Surrogate-model predictions

estimated r2SCAN+rVV10 gives Al(100)/SrH2(011) (remark: this method failed a lab check: work of separation) a work per unit area to separate the interface into two free surfaces of 0.9 J m-2.
estimated r2SCAN+rVV10 gives Sb(0001)/Ba3MgNb2O9(0001) (remark: this method failed a lab check: work of separation) a work per unit area to separate the interface into two free surfaces of 0.4 J m-2.
estimated r2SCAN+rVV10 predicts that Ca(111)/Ni3C(01-12) has a work per unit area to separate the interface into two free surfaces of 2.9 J m-2.
estimated r2SCAN+rVV10 predicts that NiSi(001)/ZnPdF6(01-12) (remark: this method failed a lab check: work of separation) has a work per unit area to separate the interface into two free surfaces of 3.7 J m-2.
estimated r2SCAN+rVV10 gives Ir(111)/SiC(10−10) (4H structure) (remark: this method failed its lab check) a reversible work per unit area to separate the interface into two free surfaces of 3.5 J m-2.
estimated r2SCAN+rVV10 gives Cmcm FeAl6(100) on C2/m Ga2O3(100) (remark: this method failed a lab check: work of separation) a work per unit area to separate the interface into two free surfaces of 1 J m-2.
estimated r2SCAN+rVV10 predicts that TmTl(110)/SrMoO4(001) (remark: this method failed a lab check: work of separation) has a work per unit area to separate the interface into two free surfaces of 1.4 J m-2.
estimated r2SCAN+rVV10 predicts that Sb2Te3(0001)/CaZnF4(001) has a work per unit area to separate the interface into two free surfaces of 0.3 J m-2.
estimated r2SCAN+rVV10 predicts that Pmmn RuB2(100) on I4/mmm Pt2Si(101) has a work per unit area to separate the interface into two free surfaces of 3.1 J m-2.
estimated r2SCAN+rVV10 gives RbIO3(11-20)/MgAl2O4(110) a work per unit area to separate the interface into two free surfaces of 1 J m-2.
estimated r2SCAN+rVV10 gives BaAgSb(10-12)/RbO(011) a work per unit area to separate the interface into two free surfaces of 0.3 J m-2.
estimated r2SCAN+rVV10 predicts that Ir(110)/LaBr3(10-10) (remark: this method failed a lab check: work of separation) has a work per unit area to separate the interface into two free surfaces of 0.8 J m-2.